Machine-learning estimates, not calculations

{"formula": "SiC", "sg": "F-43m", "case": "Cr migration by the interstitial mechanism, 3C, charge 0", "xc": "ML-estimated DFT-HSE06", "migration barrier [eV]": 3.39}